{"formula": "Sr2ScGaO5", "sg": "Ima2", "case": "F on O's site, in the growth that favours it most", "xc": "ML-r2SCAN with HSE06 band edges", "remark": "further charges may be stable", "formation energy (E_F = E_g/2) [eV]": -0.11}
{"formula": "LaMg2GaO5", "sg": "I4/mcm", "case": "interstitial Ga, in the growth that favours it most", "xc": "ML-r2SCAN with HSE06 band edges", "remark": "further charges may be stable", "formation energy (E_F = E_g/2) [eV]": 3.74}
{"formula": "BaVSe4", "sg": "P1", "case": "Ba on Se's site, in the growth that favours it most", "xc": "ML-r2SCAN with HSE06 band edges", "remark": "further charges may be stable", "formation energy (E_F = E_g/2) [eV]": 2.78}
{"formula": "triclinic Th4Gd3LaO14", "sg": "P-1, no. 2", "case": "interstitial La, at the defect's most favorable μ limit", "xc": "ML-r2SCAN with HSE06 band edges", "remark": "further charges may be stable", "formation energy (E_F = E_g/2) [eV]": 1.35}
{"formula": "orthorhombic YBO2Se", "sg": "Cmc21, no. 36", "case": "La at the Y position, at the defect's most favorable μ limit", "xc": "ML-r2SCAN with HSE06 band edges", "remark": "further charges may be stable", "formation energy (E_F = E_g/2) [eV]": 0.30}
{"formula": "Ag2HgGeSe4", "sg": "R32", "case": "Ag vacancy, in the growth that favours it most", "xc": "ML-r2SCAN with HSE06 band edges", "remark": "further charges may be stable", "formation energy (E_F = E_g/2) [eV]": 0.24}
{"formula": "triclinic HgAs2S4", "sg": "P1, no. 1", "case": "interstitial S, at the defect's most favorable μ limit", "xc": "ML-r2SCAN with HSE06 band edges", "remark": "further charges may be stable", "formation energy (E_F = E_g/2) [eV]": 0.84}
{"formula": "M-TaTbO4", "case": "Mg at the Tb position, at the defect's most favorable μ limit", "xc": "ML-r2SCAN with HSE06 band edges", "remark": "further charges may be stable", "formation energy (E_F = E_g/2) [eV]": 0.55}